Neural-network predictions for known or invented materials (not first-principles results).

YGaSe2 (R-3m, #166) by ML-r2SCAN+rVV10 shifted to the HSE06 gap => refractive index at 589 nm (across c) 3.24